The (101) surface of SrAsTe (Pnma) (from the bulk band edges) was studied in ML-r2SCAN+rVV10, where its ionization energy equals 4.18 eV. Within ML-r2SCAN+rVV10 with HSE06 band edges, monolayer SnS2 on a Sc(0001) electrode (remark: this method failed a lab check) is found to have an electron barrier of 0.87 eV. the BaHfxTi1−xO3 (x = 0.75)/LaAlxY1−xO3 (x = 0.5) heterojunction, (001) orientation, at the in-plane lattice constant of BaSn0.75Ge0.25O3 was studied in an ML model of a dielectric-dependent hybrid+SOC (remark: this method failed a lab check), where its electron barrier from the first layer into the second equals 2.34 eV. HfBa2Ge2O8 (P4bm) was studied in ML-DFT (r2SCAN) (remark: without LO-TO splitting), where its highest zone-center phonon equals 885 cm⁻¹.